Estimates, from a fitted model

# ML-estimated elastic constant c33 [GPa]; ML-estimated thermal conductivity [W/(m K)]; ML-estimated shear modulus G [GPa]
B0.06Ga0.94N 392 30 120
F$_2$ 11.0 2.3 3.5
Y1.8Ba0.2CuO4 265 3.9 73
NC$_6$ 98 76 80
Sc$_{0.2}$Hf$_{0.8}$B$_{1.97}$ 459 80 230
Cr$_3$PrCa$_3$O$_9$ 290 2.3 90
NaFe$_{0.1}$Cr$_{0.9}$O$_2$ 232 5.8 80